ML-DFT-r2SCAN gives Te4BaSb2 (No. 166) an energy of formation of -0.64 eV per atom.
ML-DFT-r2SCAN predicts that the vanadium–titanium anti-site defect pair in V2Al3Ti3Ge2C2 (No. 121) (charge: 0) has an energy to exchange two nearby atoms of 0.13 eV.